A fitted model's guesses for real and hypothetical materials.

compound; space group; method; remark; predicted band gap [eV]
La₂GaSi₃; Fmmm, orthorhombic; ML-DFT-r2SCAN; -; 0.00
Er2AlGe3Te5; R3m; ML-DFT-PBEsol; 4f levels left out; 0.00